Every entry in this file is a machine-learned estimate of what the listed functional would return, not a calculated or measured result. Some random noise has been added.

Within estimated HSE, the binding energy Eb (energy released on pairing) for neutral pair from neutral constituents for a complex of interstitial H and a substitutional Pd atom in germanium comes to about 1.7 eV.
If you need the neutral-interstitial binding energy for a cluster of one Bi substituted next to a vacancy in diamond-cubic Ge with Mo at an interstitial site attached, estimated HSE gives 2.7 eV.
The segregation energy (dopant energy at the best interface site minus that inside the semiconductor) obtained with estimated r²SCAN for the Cl interstitial at the interface between BaSi (relaxed from COD 2311051) and Ge(111) (remark: an idealized interface) is -5.05 eV.
Method: estimated HSE; property: complex binding energy (energy released on pairing) for neutral defects; structure: the B-Ni pair (B_i–Ni_W) in 2H-tungsten disulphide; value: 3.6 eV.
According to estimated HSE, the pair binding energy (neutral defects, energy cost of separating the pair) for the Zn_Si–Br_N complex in beta-Si₃N₄ equals 6.9 eV.
The estimated r²SCAN dopant segregation energy for an interface between Gd and Si(100) containing the S_i defect (remark: an idealized interface) is -6.3 eV.
For the nearest-neighbour configuration of the Al adatom and the N_Se substitutional defect in MoSe2 monolayer, the association energy (energy released on pairing, with all species neutral) at the estimated HSE level of theory is about 2.8 eV.
Method: estimated HSE; property: pair binding energy (positive if bound) for neutral defects; structure: an interstitial fluorine atom next to an interstitial vanadium atom in zinc-blende Si0.5Ge0.5 (F-43m, an ordered alloy); value: 1.08 eV.
The estimated HSE data give the pair binding energy (positive means attraction) for neutral defects for vanadium on Ge's site next to interstitial B in zinc-blende SiGe (F-43m, an ordered alloy) as about 2.2 eV.
The estimated HSE prediction for the E_bind for neutral defects (positive means attraction) of a S atom occupying a Se lattice site neighboring a Ta atom occupying a W lattice site in 2H-WSe2 is 0.3 eV.
Modelling Cu(111) bonded to corundum-structured Al2O3(0001) with B at a dose of 1.3e15 cm^-2 in between (remark: this method failed a lab check: a work of adhesion's change between two substrates) with estimated r²SCAN+rVV10, one finds that the relaxed film-substrate work of separation is 1.1 J m-2.
